{"compound": "C9H12O3S", "space_group": "P21", "method": "ML-r2SCAN+rVV10", "rigidity modulus [GPa]": 5.7}